{"compound": "a-Nb0.89La0.06Si0.05O2.42", "method": "ML-r²SCAN+rVV10", "remark": "a learned potential made the glass", "Young's modulus [GPa]": 65}
{"compound": "a-Y0.12Ge0.16Se0.61S0.11", "method": "ML-r²SCAN+rVV10", "remark": "a learned potential made the glass", "Young's modulus [GPa]": 19.7}
{"compound": "amorphous Hf81Ti9Al7Zr3 oxide", "method": "ML-r²SCAN+rVV10", "remark": "a learned potential made the glass", "Young's modulus [GPa]": 149}
{"compound": "a-Si0.22Sb0.13Te0.65", "method": "ML-r²SCAN+rVV10", "remark": "a learned potential made the glass", "Young's modulus [GPa]": 17.5}
{"compound": "amorphous B81Bi12P7", "method": "ML-r2SCAN", "remark": "a learned potential made the glass; the modulus is about 15% above a fully relaxed glass's", "Young's modulus [GPa]": 139}
{"compound": "Co0.54Fe0.27B0.19 metallic glass", "method": "ML-r2SCAN", "remark": "a learned potential made the glass; the modulus is about 15% above a fully relaxed glass's", "Young's modulus [GPa]": 177}
{"compound": "a-Sn0.44Te0.47S0.09", "method": "ML-r²SCAN+rVV10", "remark": "a learned potential made the glass", "Young's modulus [GPa]": 24.6}
{"compound": "amorphous Si88N12 at 2.279 g/cm³", "method": "ML-r²SCAN+rVV10", "remark": "a learned potential made the glass", "Young's modulus [GPa]": 119}
{"compound": "amorphous Ta90Te10 oxide", "method": "ML-r²SCAN+rVV10", "remark": "a learned potential made the glass", "Young's modulus [GPa]": 87}
{"compound": "Ni0.59Nb0.21Ta0.2 metallic glass", "method": "ML-r2SCAN", "remark": "a learned potential made the glass; the modulus is about 15% above a fully relaxed glass's", "Young's modulus [GPa]": 141}
{"compound": "Ti0.64W0.22Ni0.1P0.04 metallic glass", "method": "ML-r2SCAN", "remark": "a learned potential made the glass; the modulus is about 15% above a fully relaxed glass's", "Young's modulus [GPa]": 116}
{"compound": "amorphous Si31N44H25 at 2.530 g/cm³", "method": "ML-r²SCAN+rVV10", "remark": "a learned potential made the glass", "Young's modulus [GPa]": 167}
{"compound": "amorphous Zr74Sn18Ga8 oxide", "method": "ML-r²SCAN+rVV10", "remark": "a learned potential made the glass", "Young's modulus [GPa]": 135}
{"compound": "amorphous Co44Ba35Zr21 oxide", "method": "ML-r²SCAN+rVV10", "remark": "a learned potential made the glass", "Young's modulus [GPa]": 60}
{"compound": "a-Ga0.44Zr0.4Ti0.16O1.78", "method": "ML-r²SCAN+rVV10", "remark": "a learned potential made the glass", "Young's modulus [GPa]": 124}
{"compound": "a-Ge0.23As0.58Se0.19", "method": "ML-r²SCAN+rVV10", "remark": "a learned potential made the glass", "Young's modulus [GPa]": 32.6}
{"compound": "amorphous In66La23Tl11 oxide", "method": "ML-r²SCAN+rVV10", "remark": "a learned potential made the glass", "Young's modulus [GPa]": 84}
{"compound": "a-Ga0.42Se0.54S0.04", "method": "ML-r²SCAN+rVV10", "remark": "a learned potential made the glass", "Young's modulus [GPa]": 40.5}
{"compound": "amorphous Ta57Nb27Bi16 oxide", "method": "ML-r²SCAN+rVV10", "remark": "a learned potential made the glass", "Young's modulus [GPa]": 76}
{"compound": "a-B-C-H (41 at.% C and 8 at.% H, balance B, mass density 2.418 g cm⁻³)", "method": "ML-r²SCAN+rVV10", "remark": "a learned potential made the glass", "Young's modulus [GPa]": 317}
{"compound": "a-Ge0.26Te0.44Se0.26S0.04", "method": "ML-r²SCAN+rVV10", "remark": "a learned potential made the glass", "Young's modulus [GPa]": 18.1}
{"compound": "a-Al0.46Zr0.36Ti0.18O1.77", "method": "ML-r²SCAN+rVV10", "remark": "a learned potential made the glass", "Young's modulus [GPa]": 142}
{"compound": "a-Al0.15Si0.27B0.58", "method": "ML-r2SCAN", "remark": "a learned potential made the glass; the modulus is about 15% above a fully relaxed glass's", "Young's modulus [GPa]": 144}
{"compound": "a-As0.05Te0.76Se0.19", "method": "ML-r²SCAN+rVV10", "remark": "a learned potential made the glass", "Young's modulus [GPa]": 18.1}
{"compound": "amorphous aluminum silicon oxynitride (Si/(Al+Si) = 0.15, N/(N+O) = 0.22)", "method": "ML-r²SCAN+rVV10", "remark": "a learned potential made the glass", "Young's modulus [GPa]": 170}
{"compound": "amorphous Ge38Ba62", "method": "ML-r²SCAN+rVV10", "remark": "a learned potential made the glass", "Young's modulus [GPa]": 23.9}
{"compound": "amorphous As13Te72Se15", "method": "ML-r²SCAN+rVV10", "remark": "a learned potential made the glass", "Young's modulus [GPa]": 18.3}
{"compound": "amorphous silicon lanthanum aluminum oxynitride (La/(Si+La+Al) = 0.3, Al/(Si+La+Al) = 0.2, N/(N+O) = 0.22)", "method": "ML-r²SCAN+rVV10", "remark": "a learned potential made the glass", "Young's modulus [GPa]": 99}
{"compound": "amorphous As66Sb4Te30", "method": "ML-r²SCAN+rVV10", "remark": "a learned potential made the glass", "Young's modulus [GPa]": 23.6}
{"compound": "amorphous tungsten trioxide", "method": "ML-r²SCAN+rVV10", "remark": "a learned potential made the glass", "Young's modulus [GPa]": 39.6}
{"compound": "amorphous Si64C29P7 oxide", "method": "ML-r²SCAN+rVV10", "remark": "a learned potential made the glass", "Young's modulus [GPa]": 52.0}
{"compound": "a-Sc0.72Si0.28O1.64", "method": "ML-r²SCAN+rVV10", "remark": "a learned potential made the glass", "Young's modulus [GPa]": 114}